Estimates, from a fitted model

# ML-estimated room-temperature thermal conductivity [W/(cm K)]; ML-estimated volume per atom [Å³/atom]; ML-estimated Debye temperature [K]; ML-estimated bulk modulus [GPa]
RbGaTe2: 0.012 35.5 146 17.7
PtSe: 0.11 20.7 192 104
La2CoPt0.96Zr0.04O6: 0.026 12.45 338 170
CsTaO3: 0.032 17.42 264 65
TbGaS3: 0.014 21.7 292 68
Zr0.67Ti0.33CoSb: 0.12 18.04 395 133
LiYS2: 0.033 20.5 353 50.0
Si5Te7: 0.022 31.6 150 16.7
Cd2Si: 0.074 21.9 273 63
LiCuS: 0.021 14.47 399 66
LiY0.6Lu0.4F4: 0.043 11.81 395 84
TaSnRh: 0.09 19.18 310 167
KCdSb: 0.016 31.9 180 25.2
Cu2Te2Ag2O5: 0.010 14.92 210 46.9
PtV4S8: 0.030 16.84 324 74
Ga0.93In0.07Se: 0.08 24.7 209 33.9
TaGaW2: 0.18 15.82 353 255
ZnS3C: 0.017 19.49 267 29.1
monoclinic GeS3 (P21/m): 0.035 24.3 220 15.0
Ca0.98Mg0.02CO3: 0.023 11.75 502 71
cubic O2Ti0.04Zr0.96 (Fm-3m): 0.054 11.30 594 197
CrAsOs: 0.08 14.34 374 193
Nd2Ge2O7: 0.022 13.26 435 133
V0.1Zr0.9Se0.9: 0.024 20.1 327 110
KCu2P2H3Cl2O8: 0.023 12.83 341 36.9
Te0.91Co0.09MnN: 0.051 17.01 265 62
Sm0.92Eu0.08F3: 0.025 13.16 344 92
BHS2O8: 0.031 11.59 375 21.9
Na3YbSb2: 0.015 28.1 205 29.8
PdPb2Se2Cl2O6: 0.011 18.32 188 30.9
Al4Ga3AgS11: 0.016 21.5 315 47.4
HoScSb: 0.11 25.0 272 74